Surrogate-model predictions

rutile tin dioxide (No. 136), vacancy-assisted diffusion of substitutional Re on Sn sites, charge state -1 | ML-r2SCAN meta-GGA | migration barrier 3.88 eV
diamond-cubic germanium (No. 227), Fe substitutional adjacent to an In substitutional | estimated HSE06 hybrid DFT | complex binding energy (energy cost of separating the pair) for Fermi level at the valence band maximum 0.2 eV